ML-r²SCAN predicts that YNi deposited on Si(001), with Al segregated at the interface has an interface energy of -0.72 J/m².
ML-r²SCAN gives Y₃ScCu₄Si₂Au (Pmmm) a bulk modulus of 98 GPa.
ML-r²SCAN predicts that Ba₃Ca₈In₂₁Pd₈ (P6₃mc) has a plasma frequency of 2.19 eV.
ML-r²SCAN gives Al₁₅Zn₅Cu₆ (P6₃/mmc) a mean linear thermal expansion at 300 K of 15.2 ppm/K.